Neural-network predictions for known or invented materials (not simulated directly).

[ML-r2SCAN+rVV10] monoclinic NaCr3S5(201) (C2/m, No. 12): specific surface energy = 0.9 J/m²
[ML-r2SCAN+rVV10 with HSE06 band edges] cubic PtSn2(111)/cubic LiCl(100) Schottky contact (remark: this method failed a lab check): n-type Schottky barrier height = 4.0 eV
[ML-r²SCAN] orthorhombic LaRh2In3 (Cmcm, No. 63): heat of formation = -0.6 eV/atom
[ML-r²SCAN] monoclinic Ca3Au4Si2 (C2/m, No. 12): free-carrier plasma frequency = 3.8 eV
[ML-r2SCAN with HSE06 band edges] Y3TeO3 (C2/m), Y vacancy, in the growth that favours it most (remark: further charges may be stable): formation energy (EF = Eg/2) = 0.3 eV
[ML-r2SCAN with HSE06's shift] a-Sb8Ge15Te60Se17 (remark: a learned potential made the glass; this method failed a lab check): estimated optical band gap (Tauc) = 0.7 eV
[ML-HSE06] a-Ge39Ga17Te36Se8 (remark: a learned potential made the glass): estimated band gap excluding tail states = 1.5 eV
[ML-r²SCAN] monoclinic Ta7Ti6Nb14Se20N8(001) (Pm, No. 6): workfunction = 4.9 eV
[ML-r²SCAN] Cd3Pb on amorphous HfO2 (remark: a learned potential made the glass; this method failed a lab check): EWF = 3.9 eV
[ML-HSE06] cubic Li6SrBr8 (Fm-3m, No. 225): estimated band gap = 6.0 eV
[ML-r2SCAN with HSE06 band edges] rhombohedral RbTmO2 (R-3m, No. 166), fluorine incorporated on the oxygen sublattice, in the growth that favours it most (remark: further charges may be stable): formation energy (EF = Eg/2) = 0.2 eV
[ML-r2SCAN+U and HSE06] FeTiSnO6 (Pmm2): clamped-ion dielectric permittivity ε(∞) = 6.3